Read every value below as a machine-learned estimate of what the stated method would give, not as a calculation or measurement. Some random noise has been added.

When a defect pair of a Se dopant on an As site and a Cr interstitial defect in B3 AlAs is treated with estimated HSE06, the binding energy of the complex for neutral defects (energy released on pairing) is about -0.1 eV.
Using estimated HSE06, we find that the association energy (energy cost of separating the pair) for neutral defects for the Bi_O-Cd_Cu associate in cuprite Cu2O is about 1.0 eV.
The estimated HSE06 data give the defect-pair binding energy for an extra Ta atom on the monolayer with the P_Te substitutional defect as its nearest neighbour in 1L MoTe2 (remark: all defects neutral) as 0.6 eV.
Evaluating the binding energy Eb (isolated defects minus complex) for neutral defects for a H_O-Co_Y pair in cubic yttrium oxide (#206) with estimated HSE06 gives 1.2 eV.
The estimated HSE06 data give the binding energy of the complex (neutral pair from neutral constituents, energy cost of separating the pair) for interstitial H next to interstitial Ni in BN (F-43m) as 2.78 eV.
The binding energy (positive if they attract) (between neutral defects) obtained with estimated HSE06 for the complex formed by a Zn interstitial and a Pt substitutional on Al in corundum (Al2O3) is 1.46 eV.
The estimated HSE06 number for the association energy for neutral pair from neutral constituents (positive = bound) of platinum at an interstitial site complexed with cobalt at an interstitial site in rhombohedral perovskite LaAlO$_3$ is about 0.7 eV.
Density functional theory with estimated HSE06 puts the E<sub>bind</sub> (neutral pair from neutral constituents, positive if bound) for a Ta interstitial defect neighboring a C interstitial defect in cubic GaAs at 2.3 eV.
Q: What is the estimated HSE06 binding energy for neutral pair from neutral constituents (energy cost of separating the pair) for palladium at an interstitial site paired with iron at the strontium position in tetragonal SrTiO3 (I4/mcm, No. 140)? A: about 2.6 eV.
Here the E_b (neutral pair from neutral constituents, energy released on pairing) for a vacancy of As next to interstitial Co in zinc-blende AlAs (F-43m) is given by estimated HSE06 as 2.7 eV.
